Neural-network predictions for known or invented materials (not first-principles results).

ML-r2SCAN gives ordered Ca₂Si₀.₅Sn₀.₅C [P6̄m2, no. 187] a total DOS at the Fermi energy calculated with SOC of 0.29 per eV per atom.
ML-r²SCAN+rVV10 predicts that KLa₃In₂Te₃ [P3m1, no. 156] has a total DOS at the Fermi energy calculated with SOC of 0.24 per eV per atom.
ML-r2SCAN predicts that Sc₃SeAl₈ [R3m, no. 160] has a total DOS at the Fermi energy calculated with SOC of 0.44 per eV per atom.
ML-r2SCAN gives Ir₃Pd₃Au₂ [Cmmm, no. 65] a total DOS at the Fermi energy calculated with SOC of 1.0 per eV per atom.
ML-r2SCAN gives Ba₃Ca₂TiInIr [C2/m, no. 12] a total DOS at the Fermi energy calculated with SOC of 0.7 per eV per atom.
ML-r2SCAN predicts that Zr₂TaVGe₂ [Immm, no. 71] has a total DOS at the Fermi energy calculated with SOC of 0.42 per eV per atom.
ML-r2SCAN gives Y₄CoRh₃ [Pmmm, no. 47] a total DOS at the Fermi energy calculated with SOC of 0.35 per eV per atom.
ML-r2SCAN predicts that Ti₈CoAg₃ [P4/mmm, no. 123] has a total DOS at the Fermi energy calculated with SOC of 0.50 per eV per atom.